Estimated by a model fitted to DFT

We ran estimated r²SCAN+rVV10 on BaMg2P2(0001) (P-3m1) covered by NbTe2(20-1) (C2/m) (remark: this method failed a lab check: work of separation) and found that its ideal work of separation is 0.56 J/m^2. When CaS(100) (Fm-3m) covered by W2B(211) (I4/mcm) is calculated with estimated r²SCAN+rVV10 (remark: this method failed a lab check: work of separation), the ideal work of separation is 1.43 J/m^2. When CuCl(110) (F-43m) covered by Co2FeSi(100) (Fm-3m) is calculated with estimated r²SCAN+rVV10 (remark: this method failed a lab check: work of separation), the ideal work of separation is 1.46 J/m^2. When Pm-3m ZrRu(100) on I-42d MgSiAs2(110) is calculated with estimated r²SCAN+rVV10 (remark: this method failed a lab check: work of separation), the ideal work of separation is 3.33 J/m^2.